Approximate values: calculated results with some random noise added.

Evaluating the relative energy E$_{rel}$ on an interior Si lattice site (main interface site taken as zero) for Si$_{0.75}$Ge$_{0.25}$ on (001) Si with C substitution for either Ge or Si at the interface (1.69×10¹⁴ per cm²) (remark: the alloy is an ordered stand-in) with approximate DFT-r2SCAN gives 0.08 eV.
With exchange and correlation described by approximate DFT-HSE06, the energy difference ΔE when replacing Ga in the fourth GaAs atomic layer, measured from the main interface site for Si substituting for Al or Ga at the AlAs/GaAs(001) interface (1.56×10¹⁴ per cm²) is about 0.0 eV.
Note on an interfacial C_Ge or C_Si defect in the Ge/Si(001) heterostructure (1.69×10¹⁴ per cm²): relative energy (Si site in the 2nd Si atomic layer vs. main interface site) with approximate DFT-r2SCAN is about -0.1 eV.
The approximate DFT-HSE06 result for the relative energy E$_{rel}$ on an interior Si lattice site (main interface site taken as zero) of GaP on Si(001) with Se incorporated on Si sites at the interface (1.69×10¹⁴ per cm²) is 0.2 eV.
For a system consisting of Si$_{0.5}$Ge$_{0.5}$ on (111) Si with Tl substitution for either Ge or Si at the interface (1.95×10¹⁴ per cm²) (remark: the alloy is an ordered stand-in), the approximate DFT-r2SCAN dopant energy on the Si lattice site in the third Si atomic layer from the interface, relative to the primary interface site is about 0.22 eV.
In the case of S replacing N at the interface between Al$_{0.25}$Ga$_{0.75}$N and the GaN(0001) substrate (2.85×10¹⁴ per cm²), the energy at the N site in the sixth atomic layer of GaN relative to the main interface site from approximate DFT-r2SCAN is about 0.04 eV.
For H as an interstitial at the interface of In0.5Ga0.5P on GaAs(001) (1.56×10¹⁴ per cm²), the energy of an interstitial in GaAs away from the interface, relative to the main interface site expected from approximate DFT-r2SCAN is about 0.20 eV.
With approximate DFT-HSE06, the dopant energy on the Ge lattice site in the third Ge atomic layer from the interface, relative to the primary interface site for Tl in place of Ge or Si at the interface of Si0.5Ge0.5 on Ge(001) (1.55×10¹⁴ per cm²) (remark: the alloy is an ordered stand-in) is about 0.00 eV.
Note that the approximate DFT-HSE06 energy of an interstitial at the interface relative to the main interface site for F as an interstitial at the interface of Si on Si0.75Ge0.25(001) (1.66×10¹⁴ per cm²) (remark: the alloy is an ordered stand-in) is 0.0 eV.
Note that the approximate DFT-r2SCAN E(Si site, 1st atomic layer of Si) − E(main interface site) for Si$_{0.5}$Ge$_{0.5}$ on (111) Si with Sn substitution for either Ge or Si at the interface (1.95×10¹⁴ per cm²) (remark: the alloy is an ordered stand-in) is about -0.04 eV.
